Approximate values from a learned model for known or invented materials (not first-principles results):

crystal & space group & functional & result \\
\hline
Cu25Al7 & Fm-3m & ML-r2SCAN & mass per unit volume 7.58 g/cm^3 \\
TlRbSe2 & R-3m & ML-r2SCAN + spin-orbit coupling & valence-band spin-splitting constant 0.0000 eV Å \\